Machine-learning estimates for real and hypothetical materials (not simulated directly)

Ga<sub>0.0625</sub>In<sub>0.9375</sub>As/Sn<sub>0.125</sub>Ge<sub>0.875</sub> (substrate: GaAs(001)) by ML-HSE06 with spin–orbit coupling → predicted energy gap of In<sub>0.9375</sub>Ga<sub>0.0625</sub>As 0.355 eV
Nb<sub>4</sub>Mo<sub>10</sub>P<sub>7</sub>S<sub>14</sub> (space group #150) by ML-DFT (r2SCAN) → magnetic moment 0.000 μ_B/atom